Learned estimates of DFT results

At the ML-DFT-r2SCAN level, orthorhombic SrH2Cl4(010) surface [Fdd2] shows an ionization energy of 8.02 eV.

At the ML-r2SCAN with HSE06 band edges level, a MoAl5 contact on 3C-SiC(100) (remark: this method failed a lab check) shows an n-SBH of 0.47 eV.

According to ML-r2SCAN+rVV10, monoclinic Cs2RbBiF6 [P21/c] has a me* of 1.87 m_0.

According to ML-DFT-HSE06, amorphous silicon yttrium oxide (Si0.86Y0.14O1.93) (remark: a learned potential made the glass) has an estimated band gap including tail states of 6.06 eV.

According to ML-DFT-r2SCAN, Ag5HfS4 [P-1] has a ħω_p of 1.81 eV.

At the ML-DFT-r2SCAN level, the BaSi3–amorphous Al2O3 interface (remark: a learned potential made the glass) shows a rigid work of separation of 1.25 J/m^2.

According to ML-r2SCAN+rVV10, cubic MgS(100) on orthorhombic V2MoO8(010) (remark: this method failed a lab check) has a work per unit area to separate the interface into two free surfaces of 1.02 J/m^2.

At the ML-DFT-r2SCAN level, the (116) surface of TiZn3 [I4/mmm] shows an electron work function of 4.14 eV.

According to ML-r2SCAN with HSE06's shift, amorphous zinc aluminum germanium oxide (Al/(Zn+Al+Ge) = 0.24, Ge/(Zn+Al+Ge) = 0.23) (remark: a learned potential made the glass; this method failed a lab check) has an estimated Tauc-plot optical bandgap of 3.36 eV.

At the ML-r2SCAN+rVV10 with HSE06 band edges level, the monolayer ZrNCl/Re(0001) interface (remark: this method failed a lab check) shows an n-SBH of 0.08 eV.

At the ML model of a dielectric-dependent hybrid with spin–orbit coupling level, Ba0.5Sr0.5TiO3/LaAlO3, coherently strained to (001)-oriented AgTaO3 (remark: this method failed a lab check) shows a valence-band edge of the first layer above that of the second layer of 0.23 eV.

According to ML-r2SCAN+rVV10, a-ZrLaON (32.6 at.% Zr, 2.5 at.% La, 57.2 at.% O and 7.8 at.% N) (remark: a learned potential made the glass) has a formation energy per atom (E_form) of -3.41 eV/atom.